Surrogate-model predictions

Formula & Functional & Remark & W_sep [J m-2] \\
\hline
monoclinic Pt3Si(10-1) deposited on bixbyite-type Pr2O3(110) & estimated r2SCAN+rVV10 & this method failed a lab check: work of separation & 2 \\
tetragonal Mo2N(101) deposited on hexagonal Ta2GaC(0001) & estimated r2SCAN+rVV10 & - & 4.8 \\
C2/m Hf2Te(001) on Cmcm CaAg(010) & estimated r2SCAN+rVV10 & - & 1 \\
I4/mcm CoSn2(110) on P-3m1 CaCd2Sb2(10-11) & estimated r2SCAN+rVV10 & this method failed a lab check: work of separation & 0.9 \\
yellow TlI(010) deposited on tetragonal ZnF2(100) & estimated r2SCAN+rVV10 & - & 0.3 \\
hexagonal YGa2(0001) deposited on face-centered cubic Pt(111) & estimated r2SCAN+rVV10 & - & 4.5 \\
Pnma GaO2H(100) on Fm-3m PbTe(100) & estimated r2SCAN+rVV10 & - & 0.4 \\
P212121 Ag2SiO3(001) on P21/m TiS3(001) & estimated r2SCAN+rVV10 & - & 0.5 \\